# Neural-network predictions for possibly hypothetical materials (not simulated directly)

Task: estimate the ML-DFT-r2SCAN result for the Nb-Mo-La compound Nb5Mo4La [#123].
Answer: formation energy 0.02 eV/atom

Q: What does ML-DFT-r2SCAN give for Al6Ga9Co2Mo3O15 [#6]?
A: The formation energy is -1.98 eV/atom.